formula & symmetry & case & theory & remark & transition level above valence band (0/-1) [eV] \\
\hline
ordered In0.75Al0.25As & P-43m, no. 215 & Mg incorporated on the In sublattice & ML-r2SCAN+rVV10 with HSE06 band edges & further charges may be stable & 0.04 \\
Ba5Si2N6 & P212121, no. 19 & Ge incorporated on the N sublattice & ML-r2SCAN with HSE06 band edges & further charges may be stable & 1.46 \\